Surrogate-model predictions

Ag on Zn's site next to Te on O's site in wurtzite ZnO (P63mc) was studied in ML-predicted HSE06 hybrid DFT, where its association energy (isolated defects minus complex) for neutral pair from neutral constituents equals 0.77 eV.
Within ML-estimated HSE06 hybrid DFT, N on O's site next to W on Ga's site in beta-Ga2O3 (C2/m) is found to have an association energy (isolated defects minus complex) for neutral pair from neutral constituents of 1.9 eV.
A complex of a Be dopant on a Sc site and interstitial F in C-type Sc₂O₃ was studied in surrogate HSE06 hybrid DFT, where its association energy (isolated defects minus complex) for EF at the CBM equals 0.12 eV.
A complex of a Pd substitutional and a Sb substitutional in Si was studied in ML-estimated HSE06 hybrid DFT, where its association energy (isolated defects minus complex) for EF at midgap equals 0.28 eV.
Within ML-HSE06 hybrid DFT, a complex of an Al dopant on a Si site and an As dopant on an O site in α-quartz SiO₂ is found to have an association energy (isolated defects minus complex) for Al_{Si}¹⁺ + As_{O}³⁺ -> (Al_{Si}-As_{O})⁴⁺ of 5 eV.
Within ML-estimated HSE06 hybrid DFT, a complex of a Si dopant on a Ge site and a Ti dopant on a Ge site in argutite (GeO₂) is found to have an association energy (isolated defects minus complex) for Si_{Ge}⁰ + Ti_{Ge}⁰ -> (Si_{Ge}-Ti_{Ge})⁰ of 0.03 eV.
Within surrogate HSE06 hybrid DFT, a complex of a Ge vacancy and interstitial Li in zinc-blende SiGe (compositionally ordered alloy) is found to have an association energy (isolated defects minus complex) for neutral pair from neutral constituents of 1.61 eV.
Within estimated HSE06 hybrid DFT, a complex of a N antisite on the Al site and the N self-interstitial in AlN is found to have an association energy (isolated defects minus complex) for N_{Al}²⁻ + Nᵢ¹⁻ -> (N_{Al}-Nᵢ)³⁻ of 2.07 eV.